Machine-learning estimates for real and hypothetical materials (not calculations).

When Gd7 O16 Sc8 V1 (space group R$\bar{3}$m, no. 166) is calculated with ML-r²SCAN, the unscreened plasma frequency is 1.5 eV.